Estimated by a model fitted to DFT

With ML-estimated HSE06, we obtain for a N_i interstitial beside As in place of one Al atom in wurtzite AlN a pair binding energy at total charge +2 of 0.31 eV.

Calculations on the K_Hf-Ta_Hf complex in monoclinic HfO2 (P21/c) with estimated HSE06 yield a pair binding energy (K_Hf(-3) + Ta_Hf(0) → K_Hf–Ta_Hf(-3)) of 0.25 eV.